Note: every value here is a machine-learned estimate of the named method's result; none was calculated or measured. Some random noise has been added.

For a single Mn interstitial at the buried interface of Na-covered Si(110) (remark: an idealized interface), estimated r2SCAN gives the segregation energy (dopant energy at the best interface site minus that inside the semiconductor) as -1.5 eV.
Property: bulk-to-interface transfer energy (dopant energy at the best interface site minus that in the semiconductor); system: the Mo interstitial at the interface between amorphous Sn0.6Zn0.4O1.6 and Si(001) (remark: an idealized interface; a learned potential made the glass); estimated r2SCAN value: about 0.0 eV.
Estimated r2SCAN puts the dopant segregation energy (best interface site relative to the semiconductor interior, negative if the interface is preferred) for Te occupying one Ge site at the interface between ScSi and Ge(001) (remark: an idealized interface) at -2.7 eV.
For C at a site normally held by Si at the interface between Ba (bcc) and SiGe(110) (remark: an idealized interface), the segregation energy per dopant atom expected from estimated r2SCAN is -0.52 eV.
The segregation energy (minimum dopant energy over interface sites minus its energy within the semiconductor) obtained with estimated r2SCAN for Pd3Pb on SiGe(001) with a single W interstitial at the interface (remark: an idealized interface) is -1.7 eV.
The dopant segregation energy (positive if the dopant prefers the semiconductor interior to every interface site) obtained with estimated r2SCAN for Sb substituting for Ge at the buried interface of Ag (fcc)-covered Ge(111) (remark: an idealized interface) is about -1.5 eV.
For the bulk-to-interface segregation energy for an extra H atom between lattice sites at the Ge(001) face beneath a layer of amorphous TiO2 (remark: an idealized interface; a learned potential made the glass), the estimated r2SCAN value is -2.49 eV.
The estimated r2SCAN functional places the best-site segregation energy (interface minus semiconductor interior) for an extra Pt atom between lattice sites at the interface of Ti3Pd5 (relaxed from COD 1522190) on Si(110) (remark: an idealized interface) at -1.7 eV.
If estimated r2SCAN is used for an interstitial N atom at an interface site in the Hf2Si/SiGe(001) stack (remark: an idealized interface), the resulting dopant segregation energy (positive if the dopant prefers the semiconductor interior to every interface site) is -3.10 eV.
If you need the best-site segregation energy for Sn on the Si sublattice at the interface of Si(001) with an overlayer of Ta2B (remark: an idealized interface), estimated r2SCAN gives -0.2 eV.
According to estimated r2SCAN, the segregation energy (dopant energy at the best interface site minus that inside the semiconductor) for Sc at an interstitial site where ScPt meets Si(111) (remark: an idealized interface) equals -2.24 eV.
At the estimated r2SCAN level, the interfacial segregation energy (energy at the preferred interface site, taking the semiconductor interior as zero) for TaB (relaxed from COD 2310099) on Si(110) with one S atom in place of a host Si atom at the interface (remark: an idealized interface) is about -2.23 eV.
Density functional theory with estimated r2SCAN puts the energy of segregation (dopant at the optimal interface site minus dopant in the semiconductor) for B on the Si sublattice at the interface that SiGe(001) forms with Zr2Si (remark: an idealized interface) at -0.91 eV.
